Surrogate-model predictions

Mg replacing Hf adjacent to Se replacing O (Mg_Hf–Se_O) in monoclinic hafnium dioxide was studied in ML-predicted hybrid DFT (HSE06) (remark: shallow levels aren't counted), where its (+6/+4) CTL above the VBM equals 0.49 eV.